Bi2RhSe2BrCl4 (C2/c) by ML-r²SCAN shifted to the HSE06 gap + spin-orbit coupling → estimated absorption edge offset above Eg 0.241 eV
Pu(SbO3)4 (P42/n) by ML-r²SCAN+rVV10 shifted to the HSE06 gap → estimated absorption edge offset above Eg 0.261 eV
triclinic C₂₈H₂₄N₂O₄Se₄ (P-1, #2) by ML-r²SCAN+rVV10 shifted to the HSE06 gap → estimated absorption edge offset above Eg 0.045 eV
Al4Zn3Ag3B2S12 (P-1) by ML-r²SCAN shifted to the HSE06 gap → estimated absorption edge offset above Eg 0.357 eV
Mg2Ga2Po3S2 (P-3m1) by ML-r²SCAN+rVV10 shifted to the HSE06 gap → estimated absorption edge offset above Eg 0.647 eV
tetragonal ordered InSb₀.₅P₀.₅ (P-4m2, #115) by ML-r²SCAN+rVV10 shifted to the HSE06 gap → estimated absorption edge offset above Eg 0.123 eV
BaLi2Hf2Se6 (C2221) by ML-r²SCAN+rVV10 shifted to the HSE06 gap → estimated absorption edge offset above Eg 0.576 eV
trigonal Ni₂Li₁₄O₉ (P-3, #147) by ML-r²SCAN shifted to the HSE06 gap → estimated absorption edge offset above Eg 0.101 eV